| Compound | Method | Remark | ε(0) |
|---|---|---|---|
| amorphous 30.1Ga$_2$O$_3$·60.1HfO$_2$·9.8Y$_2$O$_3$ | ML-r2SCAN | a learned potential made the glass | 15.8 |
| amorphous Ti71Ge29 oxide | ML-r2SCAN | a learned potential made the glass | 19.1 |
| a-Y$_{43}$Ge$_{22}$Te$_{35}$ | ML-r2SCAN | a learned potential made the glass | 20.3 |
| a-Si$_{0.95}$B$_{0.05}$O$_{0.472}$N$_{1.002}$ | ML-r2SCAN | a learned potential made the glass | 6.99 |
| amorphous Si58P37Al5 oxide | ML-r2SCAN | a learned potential made the glass | 4.20 |
| amorphous 41.5SiO$_2$·32.7MgO·13.8B$_2$O$_3$·11.9Al$_2$O$_3$ | ML-r2SCAN | a learned potential made the glass | 5.99 |
| amorphous Sb36Nb19S32Si13 | ML-r2SCAN | a learned potential made the glass | 21.2 |
| amorphous 84.3SiO$_2$·14.2GeO$_2$·1.5Al$_2$O$_3$ | ML-r2SCAN | a learned potential made the glass | 4.07 |
| a-Hf$_{0.65}$Lu$_{0.35}$O$_{0.578}$N$_{0.831}$ | ML-r2SCAN | a learned potential made the glass | 22.7 |
| amorphous 84.4GeO$_2$·12.1Al$_2$O$_3$·3.5In$_2$O$_3$ | ML-r2SCAN | a learned potential made the glass | 7.12 |
| amorphous Si60B25Mg15 oxynitride with 6% N | ML-r2SCAN | a learned potential made the glass | 4.72 |
| a-Sr$_{0.51}$Si$_{0.49}$O$_{0.776}$N$_{0.476}$ | ML-r2SCAN | a learned potential made the glass | 11.4 |